Ba2 N2 Ni1 (space group Cmcm); ML-HSE06; estimated band gap 1.34 eV
Nd2Er3Cu2P15O47 (space group Cc); ML-HSE06 (remark: 4f levels left out); estimated band gap 3.30 eV
Cu2 K4 O1 Te2 (space group P-1); ML-HSE06; estimated band gap 2.43 eV
Au4 Cu3 Li1 (space group Pnma); ML-HSE06; estimated band gap 0.00 eV
Br10 Ca3 Tl4 (space group I4/mmm); ML-HSE06; estimated band gap 4.53 eV
Mn1 O10 Si4 Sr1 (space group P4/ncc); ML-HSE06; estimated band gap 4.45 eV
Bi2 Ca5 Se2 (space group C2/m); ML-HSE06; estimated band gap 0.97 eV
Np2 O1 P2 S7 (space group Pbcm); ML-HSE06; estimated band gap 2.64 eV
In2 Sc1 Se4 (space group Imma); ML-HSE06 with spin-orbit coupling; estimated band gap 0.00 eV
Sr2ZnPdSb (space group Cmc21); ML-HSE06; estimated band gap 0.00 eV
Ho1 K1 S1 Te1 (space group P3m1); ML-DD-r²SCANH (remark: 4f levels left out); estimated band gap 2.62 eV
Ba1 Cr1 F12 Ga1 Ra1 (space group Cc); ML-HSE06; estimated band gap 2.69 eV